Machine-learning estimates, not calculations

| compound | functional | remark | work of interfacial separation [J/m^2] |
|---|---|---|---|
| tetragonal ZnSnP2(100) covered by orthorhombic CrB4(100) | ML-predicted r2SCAN+rVV10 | this method failed a lab check: work of separation | 2.6 |
| trigonal Sc2C(0001) covered by orthorhombic Zr3AlN(001) | ML-predicted r2SCAN+rVV10 | - | 2.6 |